Rough figures, taken from calculations and perturbed at random

Calculations on the complex formed by an interstitial Li atom and Si-site Al (Liᵢ–Al_Si) in quartz (SiO₂) (P3₂21) with approximate HSE06 hybrid DFT yield a complex binding energy (neutral defects, positive if bound) of 7.68 eV. With approximate HSE06 hybrid DFT, we obtain for Ge on Al's site next to O on N's site in wurtzite AlN (P63mc) a complex binding energy (Ge_Al (q = -1) + O_N (q = +1) ⇌ (Ge_Al-O_N) (q = 0), positive if bound) of 1.97 eV. Calculations on the complex formed by an interstitial Ni atom and Sn at a substitutional site (Niᵢ–Sn_Si) in Si with approximate HSE06 hybrid DFT yield a complex binding energy (Sn_Si (q = 0) + Niᵢ (q = 0) + h⁺ ⇌ (Sn_Si-Niᵢ) (q = +1), positive if bound) of 0.09 eV. With approximate HSE06 hybrid DFT, we obtain for the complex formed by O-site N and La-site Ca (N_O–Ca_La) in rhombohedral perovskite AlLaO₃ (remark: Ca_La–N_O(+6) may not be converged) a complex binding energy (Fermi level at the valence band maximum, positive if bound) of 2.2 eV. Calculations on the complex formed by a vacant Si site and C-site N (Va_Si–N_C) in β-SiC with approximate HSE06 hybrid DFT (remark: v_Si can rearrange into a lower defect) yield a complex binding energy (Fermi level at the conduction band minimum, positive if bound) of 2.71 eV. Calculations on Mg on Hf's site next to Ta on Hf's site in HfO2 (Pca21) with approximate HSE06 hybrid DFT (remark: some electrons of Mg_Hf–Ta_Hf(-7) may be the host's own; Mg_Hf–Ta_Hf(-7) may not be converged; some electrons of Ta_Hf(-5) may be the host's own; Ta_Hf(-5) may not be converged) yield a complex binding energy (Fermi level at the conduction band minimum, positive if bound) of -1.46 eV. Calculations on the complex formed by Al-site Mg and Al-site C (Mg_Al–C_Al) in sapphire (Al₂O₃) with approximate HSE06 hybrid DFT yield a complex binding energy (C_Al (q = -1) + Mg_Al (q = -1) ⇌ (C_Al-Mg_Al) (q = -2), positive if bound) of -0.36 eV. With approximate HSE06 hybrid DFT, we obtain for Si migration by the vacancy mechanism in BAs (F-43m) (zinc-blende, on B's site, paired with a vacancy of B, charge -2) an E_mig for 3D diffusion of 3.58 eV. With approximate r2SCAN meta-GGA, we obtain for Sb hopping between interstitial positions in GaN (q = -1) (remark: In r2SCAN a form with the displaced host atom further from the guest, or the host further rearranged, lies up to 0.3 eV below the lowest compact form) an energy barrier for migration within the (0 0 1) plane of 2.13 eV. With approximate HSE06 hybrid DFT, we obtain for Cu on Ga's site next to Zn on Ga's site in zinc-blende GaAs (F-43m) a complex binding energy (Cu_Ga (q = 0) + Zn_Ga (q = -1) ⇌ (Cu_Ga-Zn_Ga) (q = -1), positive if bound) of -0.19 eV. With approximate HSE06 hybrid DFT, we obtain for the complex formed by O-site F and Y-site Ca (F_O–Ca_Y) in cubic Y₂O₃ (Ia3̄) (remark: a level of Ca_Y–F_O(-1) may be missing) a (0/1-) charge transition level above the VBM of 5.46 eV. Calculations on the complex formed by Mo-site Re and S-site F (Re_Mo–F_S) in 2H-MoS₂ with approximate HSE06 hybrid DFT (remark: the donor level of Re_Mo is probably too deep) yield a complex binding energy (F_S (q = -1) + Re_Mo (q = 0) ⇌ (F_S-Re_Mo) (q = -1), positive if bound) of 0.45 eV. With approximate HSE06 hybrid DFT, we obtain for the complex formed by a vacant W site and W-site Mo (Va_W–Mo_W) in 2H-WS₂ a (1-/2-) charge transition level above the VBM of 1.1 eV. With approximate HSE06 hybrid DFT, we obtain for the complex formed by Si-site Hf and Si-site Al (Hf_Si–Al_Si) in β-Si₃N₄ a complex binding energy (Fermi level at the valence band maximum, positive if bound) of -0.03 eV. With approximate HSE06 hybrid DFT, we obtain for the complex formed by Ga-site Mg and Ga-site Ge (Mg_Ga–Ge_Ga) in beta-Ga₂O₃ (C2/m) a complex binding energy (Fermi level in the middle of the gap, positive if bound) of 0.26 eV. With approximate r2SCAN meta-GGA, we obtain for Sn-vacancy-assisted migration of Sn-site In in rutile SnO₂ (q = -5) (remark: r2SCAN's barrier changed by -0.46 eV from the smaller supercell to the larger, so it may not be converged in the cell's size; The guest and the vacancy have formal charges of one sign, so they may repel, and be kept together only by the definition) an E_mig for 3D diffusion of 2.57 eV. Calculations on the complex formed by O-site F and O-site C (F_O–C_O) in monoclinic ZrO₂ with approximate HSE06 hybrid DFT (remark: C_O–F_O(+7) may not be converged) yield a (7+/5+) charge transition level above the VBM of 2.78 eV. With approximate HSE06 hybrid DFT, we obtain for the complex formed by In-site W and In-site Hf (W_In–Hf_In) in bixbyite In₂O₃ a complex binding energy (Hf_In (q = +1) + W_In (q = +3) + e⁻ ⇌ (Hf_In-W_In) (q = +3), positive if bound) of -0.32 eV. Calculations on F hopping between interstitial positions in Pt with approximate r2SCAN meta-GGA yield an E_mig for 3D diffusion of 0.84 eV. With approximate HSE06 hybrid DFT, we obtain for the complex formed by an interstitial H atom and O-site F (Hᵢ–F_O) in Si₂N₂O (Cmc2₁) (remark: the host may rearrange around F_O–H_i(0)) a complex binding energy (F_O (q = +1) + Hᵢ (q = -1) ⇌ (F_O-Hᵢ) (q = 0), positive if bound) of 3.17 eV. With approximate HSE06 hybrid DFT, we obtain for the complex formed by antisite B on the N sublattice and antisite B on the N sublattice (B_N–B_N) in h-BN a complex binding energy (B_N (q = 0) + B_N (q = 0) ⇌ (B_N-B_N) (q = 0), positive if bound) of 3.04 eV. Calculations on O vacancy in wurtzite BeO (P63mc) with approximate HSE06 hybrid DFT yield a (0/2-) charge transition level above the VBM of 8.26 eV. Calculations on the complex formed by an interstitial H atom and an interstitial H atom (Hᵢ–Hᵢ) in ZnSe with approximate HSE06 hybrid DFT yield a complex binding energy (Hᵢ (q = -1) + Hᵢ (q = +1) ⇌ (Hᵢ-Hᵢ) (q = 0), positive if bound) of 2.53 eV. Calculations on Ga on Ge's site next to Ga on Ge's site in diamond-cubic Ge (Fd-3m) with approximate HSE06 hybrid DFT yield a complex binding energy (Fermi level in the middle of the gap, positive if bound) of -0.78 eV. Calculations on He migration by the interstitial mechanism in NiSi2 (Fm-3m) (fluorite-type) with approximate r2SCAN meta-GGA yield an E_mig for 3D diffusion of 3.66 eV. Calculations on the complex formed by Sn-site Y and Sn-site Na (Y_Sn–Na_Sn) in α-SnO (P4/nmm) with approximate HSE06 hybrid DFT yield a complex binding energy (Fermi level at the valence band maximum, positive if bound) of 0.04 eV. Calculations on F on O's site next to Sr on Hf's site in HfZrO4 (Pc) (an ordered alloy) with approximate HSE06 hybrid DFT yield a complex binding energy (F_O (q = +1) + Sr_Hf (q = -2) ⇌ (F_O-Sr_Hf) (q = -1), positive if bound) of 0.84 eV. With approximate HSE06 hybrid DFT, we obtain for the complex formed by antisite Zn on the Ga sublattice and Ga-site Sn (Zn_Ga–Sn_Ga) in ZnGaInO₄ (P2/m) (ordered alloy phase) a complex binding energy (Sn_Ga (q = +1) + Zn_Ga (q = 0) ⇌ (Sn_Ga-Zn_Ga) (q = +1), positive if bound) of 0.22 eV. With approximate HSE06 hybrid DFT, we obtain for the complex formed by a vacant O site and Sc-site Zr (Va_O–Zr_Sc) in cubic Sc₂O₃ (Ia3̄) a complex binding energy (Zr_Sc (q = +1) + Va_O (q = +2) ⇌ (Zr_Sc-Va_O) (q = +3), positive if bound) of -0.74 eV. Calculations on Ni-vacancy-assisted migration of Ni-site vanadium in Ni with approximate r2SCAN meta-GGA yield an E_mig for 3D diffusion of 1.27 eV. With approximate HSE06 hybrid DFT, we obtain for the complex formed by Ti-site Sc and Ti-site Mg (Sc_Ti–Mg_Ti) in tetragonal TiSrO₃ (remark: sensitive to the host's soft mode; the perfect host can distort, which the reference lacks; Mg_Ti–Sc_Ti(0) has rearranged away from the named sites; the host may rearrange around Mg_Ti–Sc_Ti(0); the host may rearrange around Mg_Ti(0)) a complex binding energy (Mg_Ti (q = 0) + Sc_Ti (q = -1) + h⁺ ⇌ (Mg_Ti-Sc_Ti) (q = 0), positive if bound) of -0.16 eV. With approximate HSE06 hybrid DFT, we obtain for the complex formed by a vacant Si site and Ge-site P (Va_Si–P_Ge) in zinc-blende Si₀.₅Ge₀.₅ (ordered alloy phase) a complex binding energy (neutral defects, positive if bound) of 1.63 eV.